At the ML model of a dielectric-dependent hybrid + spin-orbit coupling level, the Na0.5Ag0.5SbO3/LaAl0.5In0.5O3 heterojunction, strained to SrTiO3 (001) (remark: this method failed a lab check) shows an electron barrier from the first layer into the second of 3.9 eV.
According to an ML model of a dielectric-dependent hybrid + spin-orbit coupling, the Ba0.5Ca0.5Hf0.25Sn0.75O3/LaAl0.75Sc0.25O3 heterojunction, strained to SrTiO3 (001) (remark: this method failed a lab check) has an electron barrier from the first layer into the second of 1.3 eV.
At the ML model of a dielectric-dependent hybrid + spin-orbit coupling level, the K0.5Ag0.5NbO3/SrSnO3 heterojunction, strained to SrTiO3 (001) (remark: this method failed a lab check) shows an electron barrier from the first layer into the second of 1.0 eV.
According to an ML model of a dielectric-dependent hybrid + spin-orbit coupling, the NaTa0.25Sb0.75O3/BiAl0.25Sc0.75O3 heterojunction, strained to KNbO3 (001) (remark: this method failed a lab check) has an electron barrier from the first layer into the second of 1.1 eV.
According to an ML model of a dielectric-dependent hybrid + spin-orbit coupling, the KNb0.75Sb0.25O3/NaSbO3 heterojunction, strained to LaScO3 (001) (remark: this method failed a lab check) has an electron barrier from the first layer into the second of -0.8 eV.
At the ML model of a dielectric-dependent hybrid + spin-orbit coupling level, the SrTi0.75Ge0.25O3/Ba0.5Sr0.5HfO3 heterojunction, strained to SrSn0.5Ti0.5O3 (001) (remark: this method failed a lab check) shows an electron barrier from the first layer into the second of 1.8 eV.
According to an ML model of a dielectric-dependent hybrid + spin-orbit coupling, the PbZrO3/Sr0.5Pb0.5Zr0.75Ti0.25O3 heterojunction, strained to GdScO3 (001) (remark: this method failed a lab check) has an electron barrier from the first layer into the second of 0.1 eV.
According to an ML model of a dielectric-dependent hybrid + spin-orbit coupling, the BaHf0.5Ge0.5O3/PbTiO3 heterojunction, strained to CaZrO3 (001) (remark: this method failed a lab check) has an electron barrier from the first layer into the second of -2.7 eV.
According to an ML model of a dielectric-dependent hybrid + spin-orbit coupling, the LaGa0.5Sc0.5O3/KNb0.5Sb0.5O3 heterojunction, strained to La0.5Y0.5Al0.5Lu0.5O3 (001) (remark: this method failed a lab check) has an electron barrier from the first layer into the second of -2.3 eV.
According to an ML model of a dielectric-dependent hybrid + spin-orbit coupling, the KSbO3/SrSnO3 heterojunction, strained to SrTiO3 (001) (remark: this method failed a lab check) has an electron barrier from the first layer into the second of 3.1 eV.
According to an ML model of a dielectric-dependent hybrid + spin-orbit coupling, the β-Al0.25In0.25Ga1.5O3/β-(Al0.375Ga0.625)2O3 heterojunction, strained to β-Al1.25In0.25Ga0.5O3 (010) (remark: this method failed a lab check) has an electron barrier from the first layer into the second of 0.8 eV.
According to an ML model of a dielectric-dependent hybrid + spin-orbit coupling, the Ba0.5Ca0.5Zr0.5Hf0.5O3/KTaO3 heterojunction, strained to Ba0.5Ca0.5GeO3 (001) (remark: this method failed a lab check) has an electron barrier from the first layer into the second of -1.8 eV.
At the ML model of a dielectric-dependent hybrid + spin-orbit coupling level, the β-Al0.25In0.25Ga1.5O3/β-(Al0.625Ga0.375)2O3 heterojunction, strained to β-AlGaO3 (−201) (remark: this method failed a lab check) shows an electron barrier from the first layer into the second of 1.0 eV.
According to an ML model of a dielectric-dependent hybrid + spin-orbit coupling, the CaSnO3/SrZr0.5Sn0.5O3 heterojunction, strained to LaAl0.5Ga0.5O3 (001) (remark: this method failed a lab check) has an electron barrier from the first layer into the second of 1.7 eV.
According to an ML model of a dielectric-dependent hybrid + spin-orbit coupling, the PbHfO3/CaSnO3 heterojunction, strained to GdScO3 (001) (remark: this method failed a lab check) has an electron barrier from the first layer into the second of 0.1 eV.
At the ML model of a dielectric-dependent hybrid + spin-orbit coupling level, the AgTa0.75Nb0.25O3/La0.5Y0.5ScO3 heterojunction, strained to SrZrO3 (001) (remark: this method failed a lab check) shows an electron barrier from the first layer into the second of 2.6 eV.